Output of a DFT surrogate for materials that may not exist:

[ML-r2SCAN] AuTm4C2S [P-6m2, hexagonal]: CIELAB lightness = 71.4
[ML-HSE06] Ag2SiSe3 [Cmc2_1, orthorhombic]: birefringence δ = 0.126